Surrogate-model predictions for possibly hypothetical materials (not simulated directly)

Within ML-r2SCAN meta-GGA, melt-quenched amorphous (TiO2)0.589(SiO2)0.358(Al2O3)0.053 (remark: a learned potential made the glass) is found to have a static dielectric constant of 12.2.
Ga3NiSr [I4mm] was studied in ML-r2SCAN meta-GGA, where its plasma frequency equals 5.35 eV.